formula  functional  remark  predicted gap with tail states [eV]
amorphous SiAlOxNy (Si:Al = 93:7, O:N = 69:31)  ML-HSE06 hybrid DFT  a learned potential made the glass  4.80